Predictions of a model fitted to DFT for possibly hypothetical materials.

With ML-r2SCAN+rVV10, we obtain for non-crystalline Si-K-Y-O (cation ratio Si:K:Y = 71:16:13) (remark: a learned potential made the glass) a Young's modulus of 55 GPa.
Calculations on the neutral Cs vacancy (V_{Cs}) in CsNa2CuO2 (I4/mmm) (Cs-rich chemical potentials) with ML-r²SCAN yield a formation energy of 2.32 eV.
With ML-r2SCAN+rVV10, we obtain for Cr(SO4)F (P-1) a bulk modulus of 66 GPa.
Calculations on Ge at the P position (Ge_{P}) in zinc tin diphosphide (I-42d) with ML-r2SCAN with HSE06 band edges (remark: further charges may be stable) yield a transition level above valence band (0/-1) of 0.43 eV.
With ML-r2SCAN+rVV10, we obtain for the Ca8Zr3B3N12(210) surface (P4/mmm) a work function of 2.36 eV.
Calculations on MgMo4O8 (P1) with ML-r2SCAN+U and HSE06 yield a static dielectric constant of 12.9.
Calculations on V2S2O9 (P21/c) with ML-r²SCAN yield a bulk modulus of 60 GPa.
With ML-r²SCAN, we obtain for non-crystalline Si-S-Te (29 at.% S and 19 at.% Te, balance Si) (remark: a learned potential made the glass) a static dielectric constant of 8.8.